ML estimates (not calculations):

BaSr3Al8B2O19 [#55]; ML-r2SCAN; cohesive energy of the solid: 6.4 eV/atom
LiZnPS4 [I-4]; ML-r2SCAN+rVV10; cohesive energy of the solid: 3.5 eV/atom
Mg2LaNi9 [P4/mmm]; ML-r2SCAN; cohesive energy of the solid: 4.2 eV/atom
Li2ZnSc4Ge2Si6O24 [#2]; ML-r2SCAN; cohesive energy of the solid: 6.1 eV/atom
Zr12Ta3Fe2Rh [#147]; ML-r2SCAN; cohesive energy of the solid: 6.0 eV/atom
BOBr [#166]; ML-r2SCAN+rVV10; cohesive energy of the solid: 5.4 eV/atom
NaBa2Sc2AsSe4 [#12]; ML-r2SCAN; cohesive energy of the solid: 4.6 eV/atom
PdPbSb [P213]; ML-r2SCAN; cohesive energy of the solid: 3.4 eV/atom
Y5Cr3In2N13 [#161]; ML-r2SCAN; cohesive energy of the solid: 5.3 eV/atom
AlIn7Sb7As [P63mc]; ML-r2SCAN+rVV10; cohesive energy of the solid: 3.0 eV/atom
LaScNb5ZnB15 [#107]; ML-r2SCAN; cohesive energy of the solid: 6.6 eV/atom
Al5Fe7PdRh5 [P4/mmm]; ML-r2SCAN; cohesive energy of the solid: 5.1 eV/atom